{"compound": "rhombohedral LiPb(11-20)/cubic NaF(100) Schottky contact", "method": "ML-r2SCAN+rVV10 with HSE06 band edges", "remark": "this method failed a lab check", "electron barrier [eV]": 2.2}
{"compound": "tetragonal Ta2Si(211)/monoclinic La2Si2O7(001) Schottky contact", "method": "ML-r2SCAN+rVV10 with HSE06 band edges", "remark": "this method failed a lab check", "electron barrier [eV]": 2.8}